Task: estimate the ML-r2SCAN+rVV10 result for cubic CaO(100) grown on orthorhombic BaZnF₄(110).
Answer: interface dipole -1.2 eV

Q: What does ML-r2SCAN+rVV10 give for tetragonal TiAl(110) grown on orthorhombic SrSi₆N₈(100)?
A: The interface dipole is -0.5 eV.